# Approximate values from a learned model for possibly hypothetical materials

We ran ML-PBEsol + spin-orbit coupling on CsCl-type UAs and found that its electron-phonon resistivity at 300 K is 66 uOhm cm.
When FeCo2Ge2 (space group Pmma) is calculated with ML-DFT-PBEsol, the electron-phonon resistivity at 300 K is 26.7 uOhm cm.
When the Sr-La-Al-Ag compound Sr2La10Al19Ag (space group P63mc, no. 186) is calculated with ML-DFT-r2SCAN, the electron-phonon resistivity at 300 K is 128 uOhm cm.
When Zr2LiN (zirconium lithium nitride) (space group P63/mmc, no. 194) is calculated with ML-DFT-r2SCAN, the electron-phonon resistivity at 300 K is 41.1 uOhm cm.
We ran ML-PBEsol + spin-orbit coupling on MnB2 (manganese boride) (space group P6/mmm, no. 191) and found that its electron-phonon resistivity at 300 K is 27.1 uOhm cm.
We ran ML-DFT-r2SCAN on the Ti-Nb-Os-Rh compound TiNb2Os2Rh (space group P-1, no. 2) and found that its electron-phonon resistivity at 300 K is 36.8 uOhm cm.
When Ca3AuSn3 (space group C2/m) is calculated with ML-DFT-r2SCAN, the electron-phonon resistivity at 300 K is 42.3 uOhm cm.
We ran ML-DFT-r2SCAN on Cr3GeN (space group Cmcm, no. 63) and found that its electron-phonon resistivity at 300 K is 74 uOhm cm.
When the Al-Zn-Pd compound Al9Zn6Pd25 (space group Cmmm, no. 65) is calculated with ML-DFT-r2SCAN, the electron-phonon resistivity at 300 K is 13.4 uOhm cm.
When Ti6CuP2 (titanium copper phosphide) (space group P-62m, no. 189) is calculated with ML-DFT-r2SCAN, the electron-phonon resistivity at 300 K is 50 uOhm cm.
We ran ML-DFT-PBEsol on YCo2Ge2 (yttrium cobalt germanide) (space group I4/mmm, no. 139) and found that its electron-phonon resistivity at 300 K is 17.0 uOhm cm.
We ran ML-DFT-r2SCAN on the V-Mn-Fe compound V6Mn5Fe (space group Immm, no. 71) and found that its electron-phonon resistivity at 300 K is 14.4 uOhm cm.